# Estimates from a network trained on simulations for real and hypothetical materials (not first-principles results)

Within ML-DFT-r2SCAN, Ca3In8 [Immm, no. 71] is found to have a formation energy per atom of -0.4 eV per atom.
TbZr2Rh9 [R-3m, no. 166] was studied in ML-DFT-r2SCAN, where its formation energy per atom equals -0.6 eV per atom.
Zr3Au2Al4 [C2/m] was studied in ML-DFT-r2SCAN, where its formation energy per atom equals -0.6 eV per atom.
Within ML-r²SCAN+rVV10, BaIr2Sb2 [I4/mmm, no. 139] is found to have a formation energy per atom of -0.5 eV per atom.
Within ML-DFT-r2SCAN, CaSnGaAl3 [Cmcm, no. 63] is found to have a formation energy per atom of -0.2 eV per atom.
Within ML-r²SCAN+U, Tl2CoMnCl6 [P-1] is found to have a formation energy per atom of -1.3 eV per atom.
Y2Zn2PaN5 [P1, no. 1] was studied in ML-DFT-r2SCAN, where its formation energy per atom equals -1.3 eV per atom.
ZnInZrN3 [R-3m] was studied in ML-DFT-r2SCAN, where its formation energy per atom equals -0.7 eV per atom.